Machine-learning estimates for known or invented materials:

Within ML-r2SCAN with HSE06's shift, amorphous 56.1SiO2–27.3B2O3–16.5Al2O3 (mol%) (remark: a learned potential made the glass; this method failed a lab check) is found to have a predicted Tauc gap energy E_T of 7.2 eV.
a-Hf0.89Al0.11O0.778N0.778 was studied in ML-r2SCAN with HSE06's shift (remark: a learned potential made the glass; this method failed a lab check), where its predicted Tauc gap energy E_T equals 3.3 eV.
amorphous 63SiO2–23.5La2O3–13.6TiO2 (mol%) was studied in ML-r2SCAN with HSE06's shift (remark: a learned potential made the glass; this method failed a lab check), where its predicted Tauc gap energy E_T equals 4.7 eV.
amorphous 36.1Sc2O3–63.9HfO2 (mol%) was studied in ML-r2SCAN with HSE06's shift (remark: a learned potential made the glass; this method failed a lab check), where its predicted Tauc gap energy E_T equals 5.4 eV.